ML estimates (not first-principles results):

| formula | symmetry | theory | remark | result |
|---|---|---|---|---|
| Zn0.875Cd0.125S/Al0.4375Ga0.5625As on GaAs(001) | - | ML-HSE06 with spin–orbit coupling | this method failed a lab check | conduction band step from Zn0.875Cd0.125S to Al0.4375Ga0.5625As 0.41 eV |
| lead metastannate–lead titanate heterointerface, coherently strained to (001)-oriented NaSbO3 | - | an ML model of a dielectric-dependent hybrid with spin–orbit coupling | this method failed a lab check | valence band step from PbTiO3 to PbSnO3 -0.58 eV |
| ruthenium(10-10)/ML zirconium trisulfide contact | - | ML-r2SCAN+rVV10 with HSE06 band edges | this method failed a lab check | n-type Schottky barrier 0.17 eV |
| β-AlGaO3–β-Al0.75In0.5Ga0.75O3 heterointerface, coherently strained to (−201)-oriented β-Al0.75Ga1.25O3 | - | an ML model of a dielectric-dependent hybrid with spin–orbit coupling | this method failed a lab check | valence band step from β-Al0.75In0.5Ga0.75O3 to β-AlGaO3 -0.57 eV |
| Sc2AsS | R-3m | ML-r2SCAN | - | bulk resistivity at room temperature 18.7 μΩ·cm |
| GaCd3AgS5 | P1 | ML-r2SCAN+rVV10 | - | m_e* 0.186 m_e |
| NiSnAs2 | R-3m | ML-r2SCAN | - | formation enthalpy -0.12 eV/atom |
| film of Ti2AlN on In2AsP(001) | - | ML-r2SCAN | - | energy per unit interface area -0.61 J/m² |